Estimates, from a fitted model

Columns: ML-estimated forbidden gap [eV]; ML-estimated average volume per atom [Å³]; ML-estimated Debye temperature Θ_D [kelvin]; ML-estimated thermal conductivity [W/(m K)]
La3ZnInS7 2.8, 23.7, 271, 1.0
CaAl2B2O7 6.8, 12.84, 549, 5.0
CsHo2Br7 5.0, 35.2, 124, 0.51
DyP1.84As0.16BiO8 4.3, 12.97, 395, 1.9
BaLi2Sn0.3Ge0.7S4 3.3, 22.6, 291, 1.8
In0.6Al0.4As 1.3, 25.5, 283, 5.9
Sc0.86Y0.14N 1.3, 11.70, 793, 10
In1.64Co0.36O3 2.4, 12.12, 428, 6.8
Zn0.13In0.87Sb0.95Te0.05 0.37, 33.2, 205, 3.5
BaY3V2BiO12 2.8, 14.58, 368, 1.7
Mg4HgTe5 1.8, 32.9, 172, 1.4
KErZn0.1Cd0.9Se3 2.5, 28.0, 187, 1.1
GaRbTe2 1.7, 35.5, 146, 1.2
Sc3Ge6N11 3.3, 12.06, 611, 13
Na2CdSi0.1Ge1.9S6 2.8, 24.0, 229, 1.1
Ca2AuN1.95Na0.05F 1.8, 15.71, 310, 3.0